Surrogate-model predictions

compound	functional	W_sep [J/m²]
film of cubic Cu(100) on orthorhombic IrGe(011)	ML-predicted r2SCAN+rVV10	2.74
film of orthorhombic Ru5Si3(110) on trigonal Co2AlSi2(01-11)	ML-predicted r2SCAN+rVV10	4.49